{"compound": "TiN(001) on YF₃(010)", "method": "ML-r2SCAN+rVV10 with HSE06 band edges", "n-type SBH [eV]": 2.26}
{"compound": "Tl(0001) on CaO(110)", "method": "ML-r2SCAN+rVV10 with HSE06 band edges", "n-type SBH [eV]": 2.03}